Surrogate-model predictions

Crystal & Functional & Remark & Interfacial work of separation [J/m2] \\
\hline
tetragonal PbTiO3(210) on a cubic AlAs(110) substrate & ML-estimated r2SCAN+rVV10 & - & 1.2 \\
hexagonal NiSb(10-11) on a trigonal PtSe2(0001) substrate & ML-estimated r2SCAN+rVV10 & - & 1.1 \\
Fm-3m SrS(100) on Pnnm FeSe2(101) & ML-estimated r2SCAN+rVV10 & - & 0.6 \\
P63/mmc Tl(0001) on R-3 MnTiO3(0001) & ML-estimated r2SCAN+rVV10 & this method failed a lab check: work of separation & 0.8 \\